1. monoclinic LiMnOF3 in No. 4: ML-r2SCAN+U largest atomic moment 2.72 μB